Rough figures, taken from calculations and perturbed at random

{"compound": "monoclinic hafnium dioxide", "system": "Y_Hf–S_O complex", "method": "approximate HSE06", "remark": "S_O–Y_Hf(+7) may not be converged; the host may rearrange around S_O–Y_Hf(+5); S_O–Y_Hf(+5) may not be converged; a level of S_O–Y_Hf may be missing", "transition level (7+/5+) below E_c [eV]": 5.81}
{"compound": "gallium mononitride", "system": "N_i–Fe_Ga complex", "method": "approximate HSE06", "acceptor level (0/1−) below E_c [eV]": 0.75}
{"compound": "dicopper oxide", "space_group": "Pn-3m", "system": "Mg_Cu–Cl_O complex", "method": "approximate HSE06", "remark": "Cl_O–Mg_Cu can rearrange into a lower defect", "double donor level (2+/1+) below E_c [eV]": 1.02}
{"compound": "baddeleyite (zirconium oxide)", "system": "Sr_Zr–N_O complex", "method": "approximate HSE06", "remark": "N_O–Sr_Zr(0) has rearranged away from the named sites; the host may rearrange around N_O–Sr_Zr(0)", "acceptor level (0/1−) below E_c [eV]": 2.73}